Surrogate-model predictions

Task: estimate the estimated HSE06 result for the nearest-neighbour configuration of W occupying one C site and an extra N atom between lattice sites in 4H-SiC.
Answer: association energy for W_C(+1) + N_i(-1) → W_C–N_i(0) 1.53 eV

Q: What does estimated HSE06 give for the first-neighbour pair formed by one Na atom in place of a host Hf atom and the C-on-O substitution in HfZrO4 (Pc) (an ordered alloy) (remark: shallow levels aren't counted)?
A: The location of ε(+1/-1) above the valence band edge is 3.56 eV.

Task: estimate the ML-HSE06 result for a P atom occupying a La site beside a F_O substitution in hexagonal La2O3 (remark: shallow levels aren't counted).
Answer: -1/-2 transition level relative to the CBM (downward) 0.7 eV

Q: What does estimated r2SCAN give for Y interstitial [+3] in silicon?
A: The kinetic barrier to long-range diffusion is 1.44 eV.

Q: What does ML-estimated HSE06 give for Ba substituting for Ge paired with N on the O site in alpha-quartz GeO2?
A: The equilibrium binding energy at the host's own trapped hole's level is 1.25 eV.

Q: What does ML-predicted HSE06 give for Na on the Sn sublattice next to Sb at a site normally held by Sn in rutile SnO2 (remark: shallow levels aren't counted)?
A: The +1/0 ionization level above the VBM is 0.44 eV.

Task: estimate the estimated HSE06 result for substitutional Te on the O site directly beside O at an interstitial site in α-quartz SiO2.
Answer: binding energy (positive if they attract) (Te_O(+1) + O_i(+1) → Te_O–O_i(+2)) 3.28 eV

Task: estimate the surrogate HSE06 result for the Ca-on-Ga substitution as a nearest neighbour of substitutional Si on the As site in zinc-blende GaAs.
Answer: defect-pair binding energy for Ca_Ga(-1) + Si_As(-1) + 2 h⁺ → Ca_Ga–Si_As(0) 0.14 eV

Task: estimate the estimated HSE06 result for Ga on Be's site next to P on Be's site in wurtzite BeO (P63mc).
Answer: complex binding energy, Ga_Be(-1) + P_Be(-3) → Ga_Be–P_Be(-4) 0.15 eV

Q: What does ML-HSE06 give for the Ge_Zr-Mo_Zr pair in monoclinic ZrO2?
A: The binding energy for all-neutral constituents is 0.11 eV.

Q: What does estimated HSE06 give for Te on Ge's site next to a vacancy of Ge in germanium?
A: The fixed-charge binding energy for Te_Ge(+2) + v_Ge(-3) → Te_Ge–v_Ge(-1) is 2.42 eV.

Task: estimate the estimated HSE06 result for an extra, interstitial N atom beside B on the Si site in zinc-blende SiGe (F-43m) (an ordered alloy).
Answer: binding energy (positive if they attract) (Fermi level at the valence band's top) 0.94 eV

Task: estimate the ML-predicted r2SCAN result for the Cl_O–V_O complex [+1] in MgO (rock-salt).
Answer: migration energy 4.78 eV

Q: What does ML-HSE06 give for a complex of a chlorine atom at an interstitial site and interstitial copper in alpha-Al2O3 (R-3c) (remark: shallow levels aren't counted)?
A: The energy of the +1/0 transition above the valence band top is 4.13 eV.

Task: estimate the ML-estimated HSE06 result for oxygen at a zinc site beside germanium at a zinc site in crystalline InGaZnO4, with Ga and Zn ordered in rows.
Answer: binding energy for E_F pinned at mid-gap 0.34 eV

Task: estimate the estimated HSE06 result for Nb on Ga's site next to interstitial Fe in monoclinic Ga2O3.
Answer: binding energy (positive if they attract) (Nb_Ga(+2) + Fe_i(+2) → Nb_Ga–Fe_i(+4)) -1.3 eV

Q: What does ML-predicted HSE06 give for a Te atom occupying an As site beside substitutional Ba on the Ga sublattice in CuAu-I ordered InGaAs2 (P-4m2) (an ordered alloy)?
A: The stabilization energy of the pair in Ba_Ga(0) + Te_As(+1) → Ba_Ga–Te_As(+1) is 0.2 eV.

Task: estimate the surrogate HSE06 result for W replacing a Hf atom beside Mg at a Hf site in o-HfO2 (Pca21).
Answer: binding energy (positive if they attract) (Mg_Hf(-2) + W_Hf(-4) → Mg_Hf–W_Hf(-6)) -0.99 eV

Task: estimate the ML-HSE06 result for the +1 state of W on interstitial sites in C (diamond-cubic).
Answer: activation energy for migration 2.98 eV

Task: estimate the ML-estimated hybrid DFT (HSE06) result for interstitial C next to interstitial vanadium (V, which isn't a vacancy) in ZrSiO4 (I41/amd) (remark: shallow levels aren't counted).
Answer: transition level above valence band (+3/+2) 2.43 eV

Q: What does ML-predicted HSE06 give for B on Si's site next to Be on Si's site in hafnon, HfSiO4?
A: The binding energy (positive if they attract) (B_Si(-1) + Be_Si(0) → B_Si–Be_Si(-1)) is 0.94 eV.

Task: estimate the ML-HSE06 result for a nearest-neighbor pair of a Cr interstitial and a Nb_Al substitution in wurtzite AlN (remark: shallow levels aren't counted).
Answer: -1/-2 ionization level above the VBM 5.47 eV

Task: estimate the ML-predicted HSE06 result for a complex of a Te atom occupying an O site and an extra, interstitial F atom in anatase TiO2 (remark: shallow levels aren't counted).
Answer: transition level above valence band (+7/+5) 1.06 eV

Q: What does ML-r2SCAN give for the 0 state of interstitial Co atoms in bulk hexagonal BN?
A: The migration energy is 0.16 eV.